Machine-learning estimates for known or invented materials:

Al0.875Ga0.125As/Al0.375Ga0.625As on Si0.75Ge0.25(001) / ML-HSE06+SOC (remark: this method failed a lab check) / valence band step from Al<sub>0.375</sub>Ga<sub>0.625</sub>As to Al<sub>0.875</sub>Ga<sub>0.125</sub>As: -0.29 eV
ML GeSe/Hf (10-10) / ML-r2SCAN+rVV10 / work of separation without relaxation: 4.85 J/m²
YC<sub>2</sub>/CdS (0001) contact / ML-r²SCAN / interface energy E<sub>int</sub>: -1.57 J/m²
AlNbO4 (Pbcn) / ML-r2SCANh / optical dielectric constant: 4.81